Compound	Symmetry	System	Functional	Remark	Result
tetragonal C3In4Sc4Y2	P4/mmm	-	ML-r²SCAN	-	shear modulus 57 GPa
amorphous hafnium yttrium oxide (Hf0.83Y0.17O1.915)	-	-	ML-r²SCAN	a learned potential made the glass	static dielectric constant 19.3
tetragonal Ga2Ge10La10Si7	I4/mmm	-	ML-r²SCAN	without LO-TO splitting	highest zone-center phonon frequency 363 cm-1
solid solution of rhenium in nickel at a temperature of 900 K	-	-	ML-r²SCAN	-	free energy of segregation to grain boundaries -0.16 eV
triclinic Al4Bi2Nb2O23Sb2Ti2	P1	-	ML-r²SCAN	-	estimated band gap 2.78 eV
monoclinic In2Te5V	C2/m	-	ML-r2SCAN+rVV10	-	estimated band gap 0.00 eV
amorphous magnesium silicon yttrium oxide (Si/(Mg+Si+Y) = 0.45, Y/(Mg+Si+Y) = 0.08)	-	-	ML-r2SCAN+rVV10	a learned potential made the glass	Young's modulus 100 GPa
Mg2EuN2	Pbam	-	ML-r2SCAN+U	-	formation energy -0.98 eV/atom
monoclinic H4NiO4Ta2	C2/c	-	ML-r²SCAN	-	electronic permittivity 5.66
rhombohedral Lu2O6Zn3	R3m	-	ML-HSE	-	estimated band gap 3.46 eV
crystalline WZrN2 electrode on a-ZrO2	-	-	ML-r²SCAN	a learned potential made the glass; this method failed a lab check	effective work function 4.16 eV
monoclinic F8RuZr	Pm	-	ML-r2SCAN+rVV10	-	mean electron effective mass 18.3 m_e
Sr deposited on CdTe (110)	-	-	ML-r²SCAN	-	interface energy -3.66 J/m²
Y4Ge3SnO14	R-3m	-	ML-r²SCAN	-	shear modulus 116 GPa
orthorhombic EuHfKS4	Pna21	-	ML-r2SCAN+rVV10	-	bulk modulus 40.1 GPa
orthorhombic Nb6RhTi	Cmmm	(100) surface plane	ML-r²SCAN	-	adsorption energy of O by r2SCAN -2.99 eV
amorphous S-Te-Ga-Sb (40 at.% Te, 10 at.% Ga and 7 at.% Sb, balance S)	-	-	ML-r2SCAN+rVV10	a learned potential made the glass	formation energy -0.15 eV/atom
K2In2TeS3	C2	In vacancy, in the growth that favours it most	ML-r2SCAN with HSE06 band edges	further charges may be stable	formation energy with Fermi level in mid gap 2.10 eV
amorphous zirconium aluminum hafnium oxide (Al/(Zr+Al+Hf) = 0.38, Hf/(Zr+Al+Hf) = 0.16)	-	-	ML-r2SCAN+rVV10	a learned potential made the glass	formation energy -3.53 eV/atom
GaF3 (11-20)/TaON (100) heterojunction	-	-	ML-r2SCAN+rVV10 with HSE06 band edges	-	valence offset (film less substrate) -3.70 eV
K2PoBr6	P21/c	(101) surface	ML-r2SCAN+rVV10	-	ionization energy 6.81 eV
rhombohedral Ga2La4Mg	R-3m	-	ML-r²SCAN	-	estimated band gap 0.00 eV
Pt3Sn (111) coating on β-YF3-structured YF3 (001)	-	-	ML-r2SCAN+rVV10	this method failed a lab check	work of separation 0.65 J/m²
interface of GaSb with InxAl1−xP (x = 0.25), coherently strained to (110)-oriented GaAs	-	-	ML-HSE06 + spin-orbit coupling	this method failed a lab check	electron barrier from the first layer into the second 0.13 eV